Estimates for ideal, clean interfaces

Q: What does surrogate r2SCAN+rVV10 give for P42/mnm MgF2(100) on I-42d AgAlSe2(101)?
A: The separation work is 0.37 J/m^2.

Task: estimate the surrogate r2SCAN+rVV10 result for R-3m LiPb(11-20)/I41md niobium arsenide (001).
Answer: separation work 2.28 J/m^2